| Formula | Symmetry | Theory | Effective mass (holes) [m₀] |
|---|---|---|---|
| rhombohedral YbLiCs2Br6 | R3c | ML-r2SCAN+rVV10 | 2.77 |
| monoclinic SrHTa3O9 | P2_1/c | ML-r²SCAN | 5.8 |
| Tl2SnGdBr8 | P2/m | ML-r2SCAN+U | 1.40 |
| monoclinic CdSiN2 | P2_1/c | ML-r²SCAN | 1.22 |